Every entry in this file is a machine-learned estimate of what the listed functional would return, not a calculated or measured result. Some random noise has been added.

The pair binding energy (energy of the isolated neutral defects minus that of the neutral pair) that estimated HSE06 assigns to a single Br atom replacing N as a nearest neighbour of the Mg_Si substitutional defect in β-Si3N4 is about 6.90 eV.
For reference, the estimated HSE06 pair binding energy for the Hf interstitial paired with Si occupying one N site at nearest-neighbour distance in cubic BN (remark: all defects neutral) is 4.02 eV.
In the case of the first-neighbour pair formed by an extra B atom between lattice sites and substitutional Te on the O site in θ-Al2O3, the binding energy (neutral pair relative to its separate neutral parts, positive if bound) from estimated HSE06 is about -0.2 eV.
Checked the estimated HSE06 binding energy (separated minus paired, all defects neutral) for monolayer MoTe2 containing Ge occupying one Te site and a vacancy on the Mo sublattice as nearest neighbours and got 0.7 eV.
For a pair of adjacent defects in bulk 2H-WS2 comprising Ag substituting for W and one Sb atom in place of a host S atom (remark: all defects neutral), the binding energy at the estimated HSE06 level of theory is 0.6 eV.
Going by estimated HSE06, the pair binding strength (energy by which the neutral pair lies below its separate neutral constituents) for a defect pair in monoclinic HfO2 with Pd substituting for Hf next to one Li atom in an interstitial position should be 5.84 eV.
In estimated HSE06, the defect-defect binding energy associated with W on the In sublattice adjacent to the Ca-on-In substitution in In2O3 (Ia-3) (remark: all defects neutral) is 2.0 eV.
If you need the binding energy (drop in energy from two distant neutral defects to one neutral pair) for the H-on-O substitution and interstitial Ag in adjacent positions in the wurtzite BeO lattice, estimated HSE06 gives 6.72 eV.
For a single Ni atom replacing Ge and an extra S atom between lattice sites on neighbouring sites in GeO2 (P42/mnm) (remark: all defects neutral), the pairwise binding energy at the estimated HSE06 level of theory is about 2.5 eV.
For the centre in monolayer WS2 resulting from the capture of an adsorbed Hf atom by a single S vacancy (remark: all defects neutral), estimated HSE06 gives the pair binding energy as about 2.7 eV.
Property: neutral complex binding energy; system: zinc-blende GaP with the Ru-on-Ga substitution sitting right next to the Cu_i defect; estimated HSE06 value: 0.7 eV.
For InGaAs2 with an interstitial Ru atom sitting right next to substitutional Ag on the In site, the binding energy (cost of moving the two defects far apart, all species neutral) at the estimated HSE06 level of theory is 1.4 eV.
[estimated HSE06] The pair binding strength (energy by which the neutral pair lies below its separate neutral constituents) for rhombohedral LaAlO3 with one Co atom in an interstitial position sitting right next to the Cd_La substitutional defect is 5.1 eV.
[estimated HSE06] The neutral-pair binding energy for monolayer MoS2 with a single Mn atom replacing Mo sitting right next to Br on the S sublattice is 1.8 eV.
The estimated HSE06 value of the neutral complex binding energy for a single P atom replacing O and a single Nb atom replacing Sn in adjacent positions in the SnO2 (P42/mnm) lattice is about 1.05 eV.
The short answer is that the estimated HSE06 defect-pair binding energy (all species neutral, positive for attraction) for the W_i defect paired with a single Zr interstitial at nearest-neighbour distance in HfSiO4 (I41/amd) is 1.0 eV.
Checked the estimated HSE06 defect binding energy (pair and separate parts all uncharged, positive means bound) for the Si monovacancy paired with substitutional Ru on the Hf site at nearest-neighbour distance in hafnon, HfSiO4 and got 2.1 eV.
